FeSn2TaO8 [Immm] | ML-r2SCAN+U | bulk modulus: 218 GPa
Zr4NiGe (zirconium nickel germanide) [I422, #97] | ML-r2SCAN, quasi-harmonic to first order | α_V/3 at 300 K (r2SCAN): 9.0 ×10⁻⁶ K⁻¹
Ca3CdSe4 (calcium cadmium selenide) [P-43m, #215] | ML-r2SCAN and r2SCAN+rVV10 | electronic part of the relative permittivity (ε_el): 4.07
Imm2 Cu2SnTe3(010) on Fm-3m SrO(100) | ML-r2SCAN+rVV10 with HSE06 band edges (remark: this method failed a lab check) | Schottky barrier Φ_n: 2.92 eV
ZnMoO3 (zinc molybdenum oxide) [Pnma, #62] | ML-r2SCAN+U and HSE06 | electronic part of the relative permittivity (ε_el): 6.94
intermetallic Co4Au5 [I4/mmm, #139], (001) slab | ML-DFT (r2SCAN) | surface formation energy: 0.97 J/m2
Sm2GeO5 [C2/c], N on O's site | ML-r2SCAN with HSE06 band edges (remark: further charges may be stable; 4f levels left out) | acceptor level (0/1-) above E_v: 2.31 eV
Si–Sb–Te–Se glass (19 at.% Si, 61 at.% Sb, 15 at.% Te and 5 at.% Se) | ML-r2SCAN+rVV10 (remark: a learned potential made the glass) | Young modulus: 31.9 GPa
YRu2P2 (yttrium ruthenium phosphide) [I4/mmm, #139], (102) slab | ML-DFT (r2SCAN) | surface formation energy: 1.66 J/m2
Ge(111) covered by LaGe | ML-r2SCAN with HSE06 band edges (remark: this method failed a lab check) | Schottky barrier Φ_n: 0.50 eV
La3AgS (lanthanum silver sulfide) [Pnma, #62] | ML-DFT (r2SCAN) | unscreened plasma frequency ω_p from the r²SCAN functional: 1.76 eV
Ba(ClO3)2·H2O [C2/c, #15], N_{O} | ML-r2SCAN with HSE06 band edges (remark: further charges may be stable) | acceptor level (0/1-) above E_v: 2.98 eV
a-BeO deposited on InP | ML-r2SCAN with hybrid band edges (remark: a learned potential made the glass; this method failed a lab check) | electron injection barrier: 4.07 eV
As1 Cu1 K2 O6 [I4/mmm, #139] | ML-r2SCAN+U | elastic shear modulus: 28.9 GPa
C1 Ga4 Mn8 N3 [P-3m1, #164] | ML-DFT (r2SCAN) | bulk modulus: 116 GPa
BaVO2(AsO4) [P21/c] | ML-DFT (r2SCAN) | hole effective mass: 6.3 m0
Zn2Sn4WO11 (zinc tin tungsten oxide) [R3m, #160] | ML-r2SCAN+U | low-frequency dielectric constant: 19.8
ZnFeMo3O8 (zinc iron molybdenum oxide) [P6_3mc, #186] | ML-r2SCAN+U | predicted band gap: 1.62 eV
Rb3Ga2As2 (rubidium gallium arsenide) [Immm, #71] | ML-DFT (r2SCAN) | electrical resistivity at 300 K: 85 μΩ cm
Pd3Fe2TiO9 (palladium iron titanium oxide) [P-3m1, #164] | ML-r2SCAN+U | elastic shear modulus: 67 GPa
ZrCoAs [F-43m], Y on Zr's site, in the growth that favours it most | ML-r2SCAN with HSE06 band edges (remark: further charges may be stable) | defect formation enthalpy with the Fermi energy at midgap: 0.34 eV
amorphous Ga48Zn45Te7 oxide | ML-DFT (r2SCAN) (remark: a learned potential made the glass) | static relative permittivity ε_r: 12.4
TlMnBr3 [Pnma] | ML-r2SCAN+U+rVV10 and PBEsol+U | low-frequency dielectric constant: 14.1
intermetallic CaPd3Ga2 [P6/mmm, #191] | ML-DFT (r2SCAN) | predicted band gap: 0.00 eV